Predictions of a model fitted to DFT for possibly hypothetical materials.

Calculations on orthorhombic MgPdPt₂ (#59) with ML-r2SCAN yield a formation energy from the elements of -0.6 eV per atom.

Calculations on single-layer InSe on a 1T-TaSe₂ electrode with ML-r2SCAN+rVV10 yield a work per unit area to rigidly separate the interface of 0.2 J m-2.

Calculations on melt-quenched amorphous silicon aluminum boron oxynitride (Al/(Si+Al+B) = 0.2, B/(Si+Al+B) = 0.18, N/(N+O) = 0.19) with ML-r2SCAN+rVV10 (remark: a learned potential made the glass) yield a mass per unit volume of 2.4 g/cm³.

Calculations on the orthorhombic Pt₂Ti₃Sr₇ (0 1 0) surface (#65) with ML-r2SCAN yield an E_ads(H) from r2SCAN of -0.8 eV.

Calculations on Na2ZrSnSe4 (I4/mcm) with ML-r2SCAN yield an electrical resistivity at 300 K of 97 uOhm cm.

With ML-HSE06 + SOC, we obtain for the ZnSe/InAlP (In fraction 0.25) heterojunction on a (001) InP substrate (remark: this method failed a lab check) a CBM of the second layer relative to the first layer of 0.0 eV.

Calculations on La10C2O3N5 (C2/m) with ML-r2SCAN yield a G of 66 GPa.

With ML-r2SCAN+rVV10 with HSE06 band edges, we obtain for P on S's site in YS2 (C2/c) (in the growth that favours it most) (remark: further charges may be stable) a formation energy with the Fermi level at midgap of 2.4 eV.

Calculations on melt-quenched amorphous As₀.₆Te₀.₂₂Se₀.₁₈ with ML-r2SCAN+rVV10 (remark: a learned potential made the glass) yield a formation energy per atom of 0.1 eV per atom.

Calculations on monoclinic Sn₄TiNa₈O₁₅ (#5) with ML-r2SCAN (remark: without LO-TO splitting) yield a top zone-centre optical mode of 679 cm⁻¹.

Calculations on the (10-10) surface of ZnGe3N2 (P63/mmc) with ML-r2SCAN yield an E_ads(H) from r2SCAN of -0.4 eV.

With ML-r2SCAN+rVV10, we obtain for orthorhombic TlFr₂As (#38) a m_h of 1.3 m_e.

Calculations on LaPd15Bi4 (Cmcm) with ML-r2SCAN yield a formation energy from the elements of -0.3 eV per atom.

With ML-r2SCAN, we obtain for monoclinic Ga₂SeS₂ (#9) a G of 24 GPa.

With ML-r2SCAN and r2SCAN+rVV10, we obtain for rhombohedral NdKSe₂ (#166) a static relative permittivity of 12.

With ML-r2SCAN, we obtain for hexagonal InPtMn₄C₂ (#187) a predicted electronic band gap of 0.0 eV.